# Predictions of a model fitted to DFT for materials that may not exist (not first-principles results)

* Cd8Te7Se (F-43m): ML-hybrid DFT (HSE06) estimated band gap 1.40 eV
* Mg8ZnSe9 (P3m1): ML-hybrid DFT (HSE06) estimated band gap 3.10 eV
* YCrSe3 (Pnma): ML-hybrid DFT (HSE06) estimated band gap 0.69 eV
* Mg2Ni3S5O20 (P-62m): ML-hybrid DFT (HSE06) estimated band gap 5.33 eV
* Cs2LiCoBr6 (Fm-3m): ML-hybrid DFT (HSE06) estimated band gap 1.89 eV
* Ca4Al2As2S3 (R-3m): ML-hybrid DFT (HSE06) estimated band gap 1.44 eV
* BiIrO3 (P2_1/m): ML-hybrid DFT (HSE06) estimated band gap 1.30 eV
* Bi2Te2S (R-3m): ML-hybrid DFT (HSE06) estimated band gap 0.73 eV
* SrBi2Se4 (R-3m): ML-hybrid DFT (HSE06) estimated band gap 1.19 eV
* Bi13O20 (I23): ML-hybrid DFT (HSE06) estimated band gap 0.19 eV
* Cu2MnGeSe4 (Pmn21): ML-hybrid DFT (HSE06) estimated band gap 1.34 eV
* MgZn2BiAs2S9 (C2/m): ML-hybrid DFT (HSE06) estimated band gap 0.36 eV
* HgMg4S5 (P3m1): ML-HSE06+D3 estimated band gap 2.22 eV
* Tc3Sb4 (C2/m): ML-hybrid DFT (HSE06) estimated band gap 0.00 eV
* Sr2AlSbO5 (P4/nmm): ML-hybrid DFT (HSE06) estimated band gap 2.84 eV
* Li6Y2Se3S3 (P1): ML-hybrid DFT (HSE06) estimated band gap 3.19 eV
* GdBiTe3 (Pmn2_1): ML-G0W0 with spin-orbit coupling estimated band gap 1.10 eV
* Ca3Ge4S7 (C2/m): ML-hybrid DFT (HSE06) estimated band gap 1.62 eV
* C16H28N10O10Zn (P-1): ML-hybrid DFT (HSE06) estimated band gap 4.62 eV
* Rb2BaNpTe4 (P2/m): ML-hybrid DFT (HSE06) estimated band gap 1.17 eV
* LaYIr2P2O2 (P4mm): ML-hybrid DFT (HSE06) estimated band gap 0.00 eV
* Zr2Np2N7 (Fd-3m): ML-hybrid DFT (HSE06) estimated band gap 1.18 eV
* Rb2PbGeO4 (Pmmn): ML-hybrid DFT (HSE06) estimated band gap 4.35 eV
* Sr6CaNi2W3O18 (P-1): ML-hybrid DFT (HSE06) estimated band gap 4.21 eV
* TlMg2AsS4 (Ama2): ML-hybrid DFT (HSE06) estimated band gap 2.60 eV
* In3O3I (R3m): ML-hybrid DFT (HSE06) estimated band gap 0.99 eV
* Li3Tl2Cl5 (C2/m): ML-hybrid DFT (HSE06) estimated band gap 4.20 eV
* Ca3MoS6 (R3): ML-hybrid DFT (HSE06) estimated band gap 1.25 eV
* Cs3RbSn2Ge2O10 (Imm2): ML-hybrid DFT (HSE06) estimated band gap 4.07 eV
* Y2BiGaO7 (Imma): ML-hybrid DFT (HSE06) estimated band gap 2.50 eV
* AgZnInS3 (Cm): ML-HSE06+D3 estimated band gap 1.62 eV
* CuNiSeO5 (P-4m2): ML-hybrid DFT (HSE06) estimated band gap 3.18 eV